the cesium yttrium gallium bromide Cs2YGaBr6 (space group R-3) was studied in ML-hybrid DFT (HSE06), where its predicted bandgap energy equals 3.90 eV.

Within ML-DFT (r2SCAN), Re3Mn on HfO2 (remark: a learned potential made the glass) is found to have a rigid work of separation of 2.85 J/m².

Ti3Au on Si(001) was studied in ML-r2SCAN with HSE06 band edges (remark: this method failed a lab check), where its electron barrier height equals 0.29 eV.

Within ML-DFT (r2SCAN), IrSn2 on a Si(111) substrate, with Er segregation is found to have an interface energy of 0.02 J/m².

Within ML-DFT (r2SCAN), a neutral Se vacancy in BaLa3Ni2Ir2Se12 (space group P1) (Se-rich) is found to have a defect formation enthalpy ΔH_f of 1.17 eV.

The (001) surface of Au3Nb2Co (space group C2/m) was studied in ML-DFT (r2SCAN), where its surface formation energy equals 1.04 J/m².

Within ML-r2SCAN+U on a learned potential's paths, migration of the Ag vacancy in silver cobalt protactinium oxide AgCoPaO4 (space group Imma) (ion charge: 1, path: the easiest) is found to have an activation energy for migration of 0.32 eV.

the (11-1) C5H13N3O3 surface (space group P-1) (from the bulk band edges) was studied in ML-hybrid DFT (HSE06), where its VBM depth below vacuum equals 6.65 eV.

Cu and Ru on each other's sites in RuCu3 (space group Fm-3m) (charge: 0) was studied in ML-DFT (r2SCAN), where its formation energy of a close antisite pair equals -0.23 eV.

the junction between InxGa1−xN (x = 0.1875) and InxAl1−xN (x = 0.375) on GaN(0001) was studied in ML-HSE06 + spin-orbit coupling (remark: this method failed a lab check), where its conduction band offset (In0.375Al0.625N relative to In0.1875Ga0.8125N) equals 0.14 eV.

Mo solute in Co at 550 K was studied in ML-DFT (r2SCAN), where its segregation free energy at grain boundaries (ΔF_seg) equals -0.28 eV.

Ga migration by the vacancy mechanism in ZnGa4HgSe5S2 (space group Cmmm) (charge: 1, path: the easiest) was studied in ML-r2SCAN on a learned potential's paths, where its activation energy for migration equals 1.15 eV.

Within ML-r2SCAN+rVV10, the (101) face of Ho5Bi3 intermetallic (space group Pnma) is found to have a surface formation energy of 1.05 J/m².

Within ML-DFT (r2SCAN), the (100) Ca(BrO3)2 surface (space group Fdd2) is found to have a VBM depth below vacuum of 7.57 eV.

La3Pd2Co4 intermetallic (space group C2/m) was studied in ML-DFT (r2SCAN), where its predicted bandgap energy equals 0.00 eV.

ZrNi3 on a CdSe(000-1) substrate was studied in ML-DFT (r2SCAN), where its interface energy equals 0.50 J/m².

the aluminum zirconium oxide Al2ZrO5 (space group C2/c) was studied in ML-DFT (r2SCAN), where its bulk modulus B_0 equals 208 GPa.

Within ML-DFT (r2SCAN), largely disordered Sc3Os on HfO2, with 2 O/nm² at the interface (remark: a learned potential made the glass) is found to have a rigid work of separation of 4.41 J/m².

potassium yttrium pyrophosphate (KYP2O7) (space group P21/c) was studied in ML-DFT (r2SCAN), where its high-frequency dielectric constant equals 2.46.

Co and Hf on each other's sites in Y2Hf14FeCo7Se32 (space group I4/mmm) (charge: 0) was studied in ML-DFT (r2SCAN), where its formation energy of a close antisite pair equals 1.67 eV.

Within ML-DFT (r2SCAN), Ti4NbIr (space group C2/m) is found to have an intrinsic resistivity at 300 K of 46.0 μΩ-cm.

Within ML-r2SCAN, quasi-harmonic to first order, the tantalum tungsten carbide Ta4WC4 (space group Pnma) is found to have a r2SCAN-calculated average linear thermal expansivity at T = 300 K of 5.0 ×10⁻⁶ K⁻¹.

Within ML-hybrid DFT (HSE06), HfGeSe3 (space group R-3) is found to have a predicted bandgap energy of 1.06 eV.

NaYMnWO6 (space group P21) was studied in ML-DFT (r2SCAN), where its bulk modulus B_0 equals 130 GPa.

Cu2BS3 (space group Cmc21) was studied in ML-DFT (r2SCAN) (remark: without LO-TO splitting), where its ω_max(Γ) equals 651 cm-1.

NbAl3 on ZnS(001) was studied in ML-DFT (r2SCAN), where its interface energy equals 0.91 J/m².

Within ML-r2SCAN+rVV10, Ca(001)/TaN-terminated TaN(10−11) (tungsten carbide type) (remark: this method failed a lab check) is found to have a work of separation of 2.00 J/m².

Within ML-RPBE, the (201) face of ScCr6Sn intermetallic (space group P4/mmm) is found to have an adsorption energy of atomic carbon at the GGA-RPBE level of 0.87 eV.

amorphous Si22Se52Te26 was studied in an ML model of a learned potential, where its density equals 3.88 g/cm^3.

Within ML-DD-RSH-CAM, the O(W) defect in tribarium tungstate (Ba3WO6) (space group Cc) (remark: further charges may be stable) is found to have a (−/0) acceptor level above the valence band of 2.75 eV.

a rhombohedral Ge4As2Te7(0001)/rhombohedral RbDyS2(0001) heterostructure was studied in ML-r2SCAN+rVV10 with HSE06 band edges (remark: 4f levels left out), where its valence band offset (Ge4As2Te7 relative to RbDyS2) equals 0.06 eV.

Within ML-r2SCANh, Cs4Sr2Sc2Te3S4 (space group P21/c) is found to have a predicted bandgap energy of 3.01 eV.